Estimates, from a fitted model

# ML-estimated high-frequency dielectric constant; ML-estimated bulk modulus K [GPa]; ML-estimated band gap [electron volts]
Ag0.95F0.05Cl is 3.90 43.2 3.18
Ba4OPSb [I4mm, tetragonal] is 7.7 38.3 1.02
Al4Si2Ge is 18.3 76 0.76
AgAlCdSe2Te is 6.3 50 1.91
Sb2SeSn2Te4 [R-3m, rhombohedral] is 38.7 36.8 0.51
Ge2In2Te4S is 14.6 30.6 0.91
Ge0.37Sn0.63Se is 14.7 37.3 0.94
CaK2O4 is 2.61 44.6 4.10
In0.08Gd1.92CuO4 is 5.8 140 1.56
Ba2Cl2MnS2 is 4.11 41.9 3.12
Ag4Al9Ga3Sb14Sr is 14.0 50 0.70
BMnO3 is 4.34 151 2.06
GdO3Te is 4.47 94 3.69
KAg2I3 is 4.01 13.1 3.18
praseodymium orthoniobate is 4.55 132 4.52
Al2BaRb6Se7 is 3.77 19.6 2.97
GeH4C2O6 is 2.46 15.8 5.53
AgNdS5Tb2 is 7.1 75 1.99
CoF6Li3 is 2.19 54 3.36
Sr2Cu0.9Zn0.1Cl2O2 is 4.27 64 2.08
O12P2PtSe4 [P21/c, monoclinic] is 3.61 31.4 2.88
Ca4Ga3LiN6 is 5.2 109 2.94
AlSb0.98Si0.02 is 10.3 57 1.60
antimony monophosphide [R3m, rhombohedral] is 28.3 45.4 1.12